Approximate values from a learned model for real and hypothetical materials (not simulated directly)

Compound  Space group  Case  Functional  Remark  Result
MgBe2V2O8  P-3  -  ML-r²SCAN  -  energy of cohesion 5.95 eV per atom
Sm3Sc4V2WO17  P-1  -  ML-HSE06, on the structure from r²SCAN+U, of the electrons alone, at long wavelengths  -  optical anisotropy Δn 0.096
Ba3Bi(BO3)3  R-3  at 300 K  ML-r²SCAN  -  phonon thermal diffusivity Dph 0.49 mm²/s
Hg2CdSe2Te  Cmc21  -  ML-r²SCAN+rVV10  -  SOC-corrected formation energy -0.34 eV per atom
Bi2InIr3  I4mm  -  ML-r²SCAN  -  magnitude of the spin polarisation P at the Fermi energy 3.6 %
Na2In9  P2/m  -  ML-r²SCAN  -  mean imaginary part of the interband dielectric function from 800 to 2500 nm 75.0
Cs6Ba4Ge3F26  P21  -  ML-HSE06  -  reflectance R (hν < Eg) 0.0348
Ca7Mg2AlGa4Rh2  R-3m  -  ML-r²SCAN  -  E_ZPE 27.7 meV per atom
PaTiSiNi6  Pnma  -  ML-r²SCAN  probably metallic, and in good metals electrons carry most of the heat  minimum lattice thermal conductivity 1.08 W m-1 K-1
La3SbO6  R-3  -  ML-r²SCAN+U shifted to the HSE06 gap  -  α at 589 nm (direct transitions only) 0.0 per μm
RaAg2SnSb2  P-3m1  -  ML-r²SCAN+rVV10  -  optical dielectric constant (imaginary part, 633 nm) 29.3
Nb8Pd10C5  P321  -  ML-r²SCAN  -  energy of cohesion 6.13 eV per atom
Co3NiIr5Pt  Pm  -  ML-r²SCAN  -  unscreened Drude plasma frequency ħω_p 4.71 eV
CaY3Zn2Ni4  C2/c  -  ML-r²SCAN  -  interband contribution to ε2 at 1 eV 34.6
CaRhSi  Pnma  -  ML-r²SCAN  -  interband contribution to ε2 at 1.5 eV 18.8
AlSb0.75P0.25/AlSb0.4375As0.5625 heterostructure, strained to GaAs (001)  -  -  ML-HSE06 + SOC  -  estimated energy gap of AlAs0.5625Sb0.4375 1.20 eV
FrKRu2S4O16  R-3  -  ML-HSE06  -  estimated min. direct gap 2.63 eV
TlLuTe2S6  P21  -  ML-r²SCAN shifted to the HSE06 gap  -  α at 589 nm (direct transitions only) 4.5 per μm
Sr2PtSn6  Amm2  -  ML-r²SCAN  -  CIELAB lightness L* 78.5
AlTcO5  Pmm2  -  ML-r²SCAN+rVV10  -  density 3.45 g/cc
Ti4Zn6In2Pt9N3  Pmm2  -  ML-r²SCAN  -  optical dielectric constant (imaginary part, 633 nm) 21.4
KPbClO6  P6322  -  ML-r²SCAN  -  DOS-weighted average phonon frequency ωav 403 cm^-1
Tb6MgCd3S13  P213  -  ML-r²SCANh  4f moments left out  net spin moment 0.000 μB per atom
Sr2Au9Cu3  C222  -  ML-r²SCAN  -  interband contribution to ε2 at 1 eV 39.6